Estimated by a model fitted to DFT

crystal & symmetry & system & functional & result \\
\hline
hafnon, HfSiO4 & - & K on Si's site next to Mo on Si's site & ML-estimated HSE06 & binding energy associated with K_Si(-3) + Mo_Si(+1) → K_Si–Mo_Si(-2) 1.11 eV \\
diamond cubic Si & Fd-3m & Pd at a site normally held by Si next to an extra Be atom between lattice sites & surrogate HSE06 & binding energy for E_F pinned at mid-gap 1.17 eV \\
4H-SiC & P63mc & Cu on Si's site next to Si on C's site & ML-estimated HSE06 & binding energy when E_F lies at mid-gap 1.35 eV \\
baddeleyite-type HfO2 & - & complex of a Sc_Hf substitution and Ta in place of one Hf atom & estimated HSE06 & neutral complex dissociation energy 4.29 eV \\
rock-salt MgO & - & Na substituting for Mg adjacent to the As_O substitutional defect & surrogate HSE06 & complex binding energy for total charge +4 2.81 eV \\
wurtzite GaN & - & nearest-neighbour pair of an interstitial H atom and the Cl-on-N substitution & ML-predicted HSE06 & binding energy (positive if they attract) (Cl_N(+2) + H_i(-1) → Cl_N–H_i(+1)) 1.7 eV \\
HfZrO4 & Pc & nearest-neighbour configuration of the Na-on-Hf substitution and a single Fe atom replacing Hf, an ordered alloy & ML-predicted HSE06 & binding energy (positive if they attract) (between neutral defects) 0.68 eV \\
bixbyite Y2O3 & - & nearest-neighbor pair of interstitial Co and P on the Y site & estimated HSE06 & binding energy with the Fermi level at mid-gap 0.34 eV \\
bixbyite In2O3 & - & complex of F on the O site and a C interstitial & ML-predicted HSE06 & energy released by the reaction F_O(+1) + C_i(+4) → F_O–C_i(+5) -1.37 eV \\
2H-WSe2 & - & Cr_i defect immediately neighbouring Nb occupying one W site & ML-estimated HSE06 & binding energy, neutral complex from neutral partners 1.87 eV \\
alpha-Al2O3 & R-3c & Br replacing an O atom paired with a P atom occupying an O site & ML-estimated HSE06 & pair binding energy (Br_O(+1) + P_O(+5) → Br_O–P_O(+6)) -1.03 eV \\
rhombohedral LaAlO3 & R-3c & Ga on Al's site next to O on La's site & ML-estimated HSE06 & energy gain upon Ga_Al(0) + O_La(-4) → Ga_Al–O_La(-4) 0.17 eV \\
c-BAs & - & interstitial F next to interstitial K & ML-estimated HSE06 & binding energy evaluated at the conduction band's bottom 0.91 eV \\
alpha-quartz germanium dioxide & P3121, no. 152 & vanadium interstitial defect paired with a sodium interstitial defect & ML-predicted HSE06 hybrid DFT & binding energy of the complex for E_F at midgap (positive means attraction) -0.85 eV \\
diamond-cubic Ge & Fd-3m & interstitial O atom in the first coordination shell of one Cu atom in an interstitial position & surrogate HSE06 & binding energy (Fermi level at mid-gap) 0.25 eV \\
hexagonal La2O3 & - & S_O-Ni_i complex & ML-predicted HSE06 & charge-conserving binding energy for S_O(0) + Ni_i(0) → S_O–Ni_i(0) 0.56 eV \\
zinc-blende CdTe & F-43m & Cl on Te's site next to Zn on Cd's site & estimated HSE06 & binding energy for all-neutral constituents 0.06 eV \\
wurtzite AlN & P63mc & nearest-neighbour configuration of substitutional Si on the Al site and the P_N substitutional defect & ML-predicted HSE06 & binding energy (positive if they attract) (P_N(+1) + Si_Al(+1) → P_N–Si_Al(+2)) -0.33 eV \\
zinc-blende GaAs & - & first-neighbour pair formed by N on the As sublattice and one I atom in place of a host As atom & estimated HSE06 & binding energy (positive if they attract) (I_As(+2) + N_As(0) → I_As–N_As(+2)) 0.12 eV \\
InGaZnO4 & P2/m & Na_Zn substitution paired with a Zn interstitial, an ordered alloy & ML-HSE06 & binding energy (positive if they attract) (Na_Zn(-1) + Zn_i(+2) → Na_Zn–Zn_i(+1)) 1.4 eV \\
zinc-blende InP & - & first-neighbour pair formed by Na at an interstitial site and Se on the P sublattice & estimated HSE06 & pair binding energy for a Fermi level at the valence band's top -0.39 eV \\
tetragonal SrTiO3 & - & Li_Sr-Li_i complex & ML-predicted HSE06 & binding energy (positive if they attract) (Li_Sr(0) + Li_i(+1) → Li_Sr–Li_i(+1)) 0.42 eV \\
monoclinic ZrO2 & - & W in place of one Zr atom beside Ta at a Zr site & surrogate HSE06 & binding energy evaluated at the conduction band's bottom 0.15 eV \\
diamond & - & Ag_C-O_i complex & estimated HSE06 & binding energy (attraction positive) for Ag_C(-1) + O_i(0) → Ag_C–O_i(-1) 3.1 eV \\